Crystal & Space group & System & Functional & Work function Φ [eV] \\
\hline
CaIrIn & P-62m & (10-10) surface & ML-r²SCAN & 3.05 \\
orthorhombic Al5Ge & Cmmm, No. 65 & (131)-oriented surface & ML-r²SCAN & 4.15 \\
hexagonal In3Li2Ca3 & P6_3/mcm, No. 193 & (11-22)-oriented surface & ML-r²SCAN & 3.17 \\
Co2HfSb & Fm-3m & (311) surface & ML-r²SCAN & 3.89 \\
orthorhombic LaSrC4 & Imma, No. 74 & (001)-oriented surface & ML-GGA-PBEsol & 2.51 \\
triclinic CeSi2AgGe & P1, No. 1 & (031)-oriented surface & ML-r²SCAN & 4.01 \\
Y5WOs2 & P-4m2 & (001) surface & ML-r²SCAN & 2.94 \\
orthorhombic GaV12Ge3 & Pmmm, No. 47 & (010)-oriented surface & ML-r²SCAN & 4.08 \\